Estimates, from a fitted model

compound | ML-estimated refractive index
CaFI: 1.8